* YIr2(100) [Fd-3m] with a CaO(100) [Fm-3m] overlayer: ML-r2SCAN+rVV10 (remark: this method failed a lab check) work of separation per unit area 1.4 J/m^2
* Pt5Ca2Si in #63: ML-r2SCAN bulk modulus K 139 GPa
* InSb(100) [F-43m] with an InGaP2(100) [P-4m2] [zincblende (110)] overlayer: ML-r2SCAN+rVV10 (remark: this method failed a lab check) work of separation per unit area 0.8 J/m^2
* Sr2MnP3O11 in #14: ML-r2SCAN+U hole effective mass 9 mₑ
* Hf2V2O12Se in #9: ML-r2SCAN hole effective mass 7 mₑ
* Fd-3m YNi2(110) on Imma Zn2SnO4(001) [spinel (100)]: ML-r2SCAN+rVV10 with HSE06 band edges (remark: this method failed a lab check) Schottky barrier height for electrons -0.1 eV
* PbHfxSn1−xO3 (x = 0.75)/PbHfO3, strained to PrScO3 (001): an ML model of a dielectric-dependent hybrid + spin-orbit coupling (remark: this method failed a lab check) valence band step from PbHfO3 to PbHf0.75Sn0.25O3 -0.1 eV
* Hg7Cs16GeI8Br24 in #8, (001) slab: ML-r2SCAN surface energy 0.1 J/m^2
* Ir6Ta2Zr3Sr2 in #166: ML-r2SCAN modulus of rigidity 60 GPa
* MgCs2O2 in #14: ML-r2SCAN predicted electronic band gap 2.9 eV
* Pt2RbSe3 in #166, Se vacancy (VSe): ML-HSE06 (remark: further charges may be stable) E(+/0) - E_VBM 0.2 eV
* Sn2GaNaN4 in #121, Cr substitutional on Sn (CrSn): ML-HSE06 (remark: further charges may be stable) E(+/0) - E_VBM 0.8 eV
* Ge/Cd0.4375Mg0.5625S0.8125Se0.1875, strained to GaAs (110): ML-HSE06 + spin-orbit coupling (remark: this method failed a lab check) conduction band step from Ge to Cd0.4375Mg0.5625S0.8125Se0.1875 0.0 eV
* a-Si0.69Sc0.31O1.845: an ML model of a learned potential mass density (ρ) 2.6 g/cm3
* amorphous Mo83Zr17 alloy: ML-r2SCAN (remark: a learned potential made the glass; the modulus is about 15% above a fully relaxed glass's) E-modulus 134 GPa
* a-As17Ga5Sb20Se58: ML-HSE06 (remark: a learned potential made the glass) predicted gap without tail states 2.0 eV
* Sc2Cu3CaAs2O12 in #201, (110) slab: ML-r2SCAN+U+rVV10 surface energy 1.8 J/m^2
* AlPtSr in #198, (201) slab: ML-r2SCAN r2SCAN-calculated adsorption energy E_ads for CO -1.3 eV
* 1L-MoSe2 on a RuO2(110) electrode: ML-r2SCAN+rVV10 with HSE06 band edges (remark: this method failed a lab check) Schottky barrier height for electrons 1.4 eV
* Li2Ge2Te3 in #8, diffusion of interstitial Ge, ion charge: 1, path: the easiest: ML-HSE06 on a learned potential's paths E_mig 0.3 eV
* Ni2Mg6Li in #71, (011) slab: ML-r2SCAN work function Φ 3.4 eV
* TiSrK2O4 in #31: ML-HSE06 electronic contribution to the dielectric constant 2.7
* Sr3La5MgN14 in P-31m, Mg and La on each other's sites, charge: 0: ML-r2SCAN defect formation energy E_form of a closely spaced antisite pair 1.9 eV
* a-Te0.84Ti0.16OxNy (N/(N+O) = 0.4): ML-r2SCAN (remark: a learned potential made the glass) form. energy -1.1 eV atom⁻¹